crystal, theory, remark, work per unit area to separate the interface into two free surfaces [J m⁻²]
R-3m KLuS2(0001) on P3121 Te(10-10), ML-r²SCAN+rVV10, this method failed a lab check, 0.34